Estimates, from a fitted model

Columns: ML-estimated H_V [GPa]; ML-estimated volume modulus [GPa]; ML-estimated Debye characteristic temperature [K]; ML-estimated Young's modulus [gigapascals]
niobium gallium oxide NbGa5O10 | 9 160 520 194
scandium titanium boride ScTiB4 | 22 220 1100 498
TmVB4 | 22 220 790 441
titanium aluminum tin carbide Ti2Al0.29Sn0.71C | 4.1 150 550 242
YbZn2Bi2 intermetallic | 1.7 46 160 49.7
strontium erbium silver sulfide SrErAgS3 (Cmcm) | 2.3 60 260 81
FeH2 (ferrous hydride) | 4.2 120 640 178
Li2In intermetallic | 1.7 30 280 47.0
AgTe4Au0.95Pd0.05 | 1.5 40 170 48.1
AlFe5B2 | 11 190 540 251
GaPNb | 6.0 150 450 232
Cu0.04Ag0.01As1.9Te2.9 | 1.4 32 180 46.9
VB1.7Ni0.3 | 23 250 910 460
nickel palladium selenide NiPd2Se3 | 1.9 100 230 77
YPbCu intermetallic | 3.0 72 280 111
Mg2Zn4Cd3Si3As10 | 4.9 64 280 82